Rough figures, taken from calculations and perturbed at random

Calculations on a complex of a Nb-on-Ti substitution and a F-on-O substitution (Nb_Ti–F_O) in rutile TiO2 [P42/mnm] with approximate HSE06 (remark: sensitive to the host's soft mode) yield a complex binding energy (neutral pair from neutral constituents, positive if bound) of 0.43 eV.

Calculations on a complex of a missing S atom and an O-on-S substitution (v_S–O_S) in 2H-MoS2 with approximate HSE06 yield an acceptor ionization energy (0/-1) of 1.08 eV.

Calculations on a complex of a C-on-O substitution and a C-on-O substitution (C_O–C_O) in monoclinic HfO2 with approximate HSE06 (remark: a level of C_O–C_O may be missing) yield a charge-state transition level (-2/-4) referenced to the VBM of 4.95 eV.

With approximate HSE06, we obtain for a complex of a Ni interstitial defect and substitutional As (Ni_i–As_Si) in Si (remark: As_Si–Ni_i(0) is lower with its parts further apart) a charge-state transition level (+1/0) referenced to the VBM of 1.37 eV.